Pmn21 Cu2ZnSiS4(010) on P-3m1 BaMg2As2(0001); ML-r²SCAN+rVV10 with HSE06 band edges; valence band offset E$_v$(Cu$_2$ZnSiS$_4$) − E$_v$(BaMg$_2$As$_2$): -0.99 eV
orthorhombic cesium scandium zinc telluride CsScZnTe$_3$ [Cmcm, No. 63]; ML-r²SCAN+rVV10; direction-averaged phonon thermal conductivity of the isotopically pure crystal at 300 K from the Boltzmann transport equation with r2SCAN: 1.34 W/(m·K)
monoclinic ZrSc$_2$Ga$_4$Sn$_2$Pd$_6$ [P2$_1$/m, No. 11]; ML-r2SCAN meta-GGA; predicted bandgap energy: 0.00 eV
BaY2 [Fd-3m], Ba and Y on each other's sites, charge: 0; ML-r2SCAN meta-GGA; formation energy of a pair of neighbouring anti-site defects: 0.53 eV
amorphous Ag35Te65; ML-r²SCAN+rVV10 (remark: a learned potential made the glass); Young's modulus: 33.2 GPa
orthorhombic SnPPbO$_4$F$_3$ [Pnma, No. 62]; ML-r2SCAN meta-GGA; predicted bandgap energy: 4.23 eV
amorphous Fe93Si7 oxynitride with 14% N; ML-r²SCAN with HSE06's shift (remark: a learned potential made the glass; this method failed a lab check); predicted E$_{Tauc}$: 3.52 eV
a-Se$_{39}$Ge$_{20}$Si$_{20}$As$_{12}$S$_9$; ML-r²SCAN+D3 (remark: a learned potential made the glass); predicted bandgap energy with band tails omitted: 1.71 eV
monoclinic magnesium iron uranium oxide Mg$_{13}$Fe$_4$UO$_{18}$ [C2/m, No. 12]; ML-r²SCAN+U; B$_0$: 160 GPa
Al0.5625Ga0.4375N/In0.125Al0.875N on GaN(0001); ML-HSE06 + spin-orbit coupling (remark: this method failed a lab check); conduction band offset E$_c$(In$_{0.125}$Al$_{0.875}$N) − E$_c$(Al$_{0.5625}$Ga$_{0.4375}$N): -0.04 eV
tetragonal TaBe$_3$Co$_4$Ni$_6$Ir [P4/mmm, No. 123]; ML-r2SCAN meta-GGA; Drude plasma energy ħΩ_p: 3.25 eV
crystalline VW on hafnium silicate; ML-r2SCAN meta-GGA (remark: a learned potential made the glass; this method failed a lab check); Φ$_m$,eff: 4.28 eV
Zn3AsBr2Cl [Pm]; ML-HSEsol; electronic dielectric constant: 4.34
ScNb$_3$ on zirconia; ML-r2SCAN meta-GGA (remark: a learned potential made the glass; this method failed a lab check); Φ$_m$,eff: 3.70 eV
monoclinic Mn$_2$Al$_4$Zn$_3$Cr$_6$Rh$_5$ [Pm, No. 6]; ML-HSE06 hybrid DFT; predicted bandgap energy: 0.00 eV
tetragonal Rb$_2$AuAl intermetallic [P4/mmm, No. 123], (101) slab; ML-r2SCAN meta-GGA; WF: 2.02 eV
alpha-Cr, dilute solid solution of germanium; ML-r2SCAN meta-GGA; heat of solution with respect to the pure elemental solute: 0.01 eV
hexagonal CaSr$_2$Zn$_3$ intermetallic [P6$_3$/mmc, No. 194]; ML-r2SCAN meta-GGA; Drude plasma energy ħΩ_p: 3.56 eV
Y2CdGe5Te10 [Fd-3m]; ML-r²SCAN+rVV10; modulus of rigidity: 19.3 GPa
monoclinic lanthanum cobalt fluoride LaCo$_2$F$_7$ [P2$_1$/c, No. 14]; ML-r²SCAN+U; m$_h$: 32 m₀
PtSn$_2$/germanium(100) stack; ML-r2SCAN meta-GGA; interface energy per unit area: 0.72 J m⁻²
rhombohedral barium gadolinium tungsten oxide Ba$_6$Gd$_2$W$_3$O$_{18}$ [R-3, No. 148]; ML-r²SCAN0; E$_{form}$: -3.11 eV per atom
monoclinic AgZn(SeO$_4$)$_2$ [C2/m, No. 12]; ML-PBEsol+U; total (electronic + ionic) dielectric constant: 11.6
monoclinic Mo$_3$B$_4$O$_{15}$ [Pm, No. 6], calculated at 300 K; ML-r2SCAN meta-GGA; phonon thermal conductivity of the isotopically pure crystal: 2.24 W/(m·K)
HgGaO2 [P2/m], (001) surface; ML-r2SCAN meta-GGA; surface energy σ: 0.52 J m⁻²
cubic ZrPtSn intermetallic [F-43m, No. 216]; ML-DFT (PBEsol); B$_0$: 151 GPa
monoclinic TaSn$_2$NO$_5$ [C2/m, No. 12]; ML-r²SCAN+rVV10; modulus of rigidity: 56 GPa
yttrium(0001)–monolayer zirconium diselenide interface; ML-r²SCAN+rVV10 with HSE06 band edges (remark: this method failed a lab check); n-type Schottky barrier: 0.27 eV
monoclinic palladium telluride Pd$_5$Te$_4$ [P2, No. 3], (101) slab; ML-r2SCAN meta-GGA; energy of hydrogen adsorption with the regularized-restored SCAN (r²SCAN) functional: 0.05 eV
Cd0.75Mg0.25Te/Hg0.125Cd0.875Te on CdTe(001); ML-HSE06 + spin-orbit coupling (remark: this method failed a lab check); conduction band offset E$_c$(Hg$_{0.125}$Cd$_{0.875}$Te) − E$_c$(Cd$_{0.75}$Mg$_{0.25}$Te): -0.40 eV
titanium(10-11)–monolayer MoSSe (S side down) interface; ML-r²SCAN+rVV10; work of adhesion W$_{adh}$ for rigid separation: 4.20 J m⁻²
rhombohedral Zr$_{24}$Zn$_7$Mo$_{32}$Ir intermetallic [R-3m, No. 166]; ML-r2SCAN meta-GGA; E$_{form}$: -0.16 eV per atom